Calculated results with some random noise added

monoclinic HfO2 [P21/c], Sn on Hf's site next to interstitial N; approximate HSE06; (+1/0) thermodynamic transition level above the valence band edge: 2.94 eV
2H-WSe$_2$, P replacing Se (P$_\text{Se}$); approximate HSE06; (0/-1) thermodynamic transition level above the valence band edge: 0.3 eV
h-BN [P63/mmc], O on N's site next to Si on B's site; approximate HSE06 (remark: O_N–Si_B(-2) may not be converged); complex binding energy (isolated defects minus complex) for O$_\text{N}$[-1] + Si$_\text{B}$[-1] → (O$_\text{N}$–Si$_\text{B}$)[-2]: 1.79 eV
B1 MgO, Ti–vacancy complex (Ti$_\text{Mg}$–Vac$_\text{O}$); approximate HSE06; complex binding energy (isolated defects minus complex) for Ti$_\text{Mg}$[+2] + Vac$_\text{O}$[+1] → (Ti$_\text{Mg}$–Vac$_\text{O}$)[+3]: -1.11 eV
ZnTe [F-43m], N on Te's site next to a vacancy of Te; approximate HSE06 (remark: N_Te–v_Te can rearrange into a lower defect; v_Te can rearrange into a lower defect); complex binding energy (isolated defects minus complex) for N$_\text{Te}$[-1] + Vac$_\text{Te}$[+2] → (N$_\text{Te}$–Vac$_\text{Te}$)[+1]: 0.96 eV
4H-SiC [P63mc], P on C's site next to interstitial C; approximate HSE06; (+2/+1) thermodynamic transition level above the valence band edge: 1.06 eV
zinc-blende SiGe [F-43m], As on Si's site next to interstitial O, an ordered alloy; approximate HSE06 (remark: As_Si–O_i(+1) can rearrange into a lower defect); complex binding energy (isolated defects minus complex) for As$_\text{Si}$[+1] + O$_\text{i}$[0] → (As$_\text{Si}$–O$_\text{i}$)[+1]: 0.46 eV
beta-Si3N4 [P63/m], P on Si's site next to P on Si's site; approximate HSE06; complex binding energy (isolated defects minus complex) for P$_\text{Si}$[-1] + P$_\text{Si}$[+1] → (P$_\text{Si}$–P$_\text{Si}$)[0]: 1.81 eV
fluorite-type CaF$_2$ [Fm$\bar{3}$m], Ni interstitial migration, charge state +2, unpaired electrons: 2; approximate r2SCAN; 3D migration energy barrier E$_m$: 1.98 eV
cubic diamond (C), As–S complex (As$_\text{C}$–S$_\text{C}$); approximate HSE06 (remark: As_C–S_C(-1) has rearranged away from the named sites; the host may rearrange around As_C–S_C(-1)); complex binding energy (isolated defects minus complex) for As$_\text{C}$[0] + S$_\text{C}$[-1] → (As$_\text{C}$–S$_\text{C}$)[-1]: 5.02 eV
theta-Al$_2$O$_3$ [C2/m], N–Si complex (N$_\text{O}$–Si$_\text{Al}$); approximate HSE06; (+2/+1) thermodynamic transition level above the valence band edge: 0.11 eV
HfZrO$_4$ [Pc], Ta–Y complex (Ta$_\text{Hf}$–Y$_\text{Hf}$), an ordered alloy; approximate HSE06; complex binding energy (isolated defects minus complex) for Ta$_\text{Hf}$[0] + Y$_\text{Hf}$[-1] → (Ta$_\text{Hf}$–Y$_\text{Hf}$)[-1]: -0.14 eV
Si$_2$N$_2$O [Cmc2$_1$], vacancy–H complex (Vac$_\text{Si}$–H$_\text{i}$); approximate HSE06 (remark: the host may rearrange around v_Si–H_i(-1)); (-1/-2) thermodynamic transition level above the valence band edge: 2.96 eV
bixbyite In2O3 [Ia-3], Al on In's site next to Mo on In's site; approximate HSE06; complex binding energy (isolated defects minus complex) for Al$_\text{In}$[0] + Mo$_\text{In}$[+3] → (Al$_\text{In}$–Mo$_\text{In}$)[+3]: -0.14 eV
ZrO2 [P21/c], W migration by the interstitial mechanism, monoclinic, charge +6; approximate HSE06 (remark: r2SCAN's barrier changed by -0.81 eV from the smaller supercell to the larger, so it may not be converged in the cell's size; The r2SCAN search in 96 sites also met a path whose top is at only about 2.0 eV); migration barrier along [1 0 1]: 1.78 eV
beta-Ga2O3 [C2/m], C on O's site next to Ge on Ga's site; approximate HSE06; complex binding energy (isolated defects minus complex) for C$_\text{O}$[-1] + Ge$_\text{Ga}$[+1] → (C$_\text{O}$–Ge$_\text{Ga}$)[0]: 0.89 eV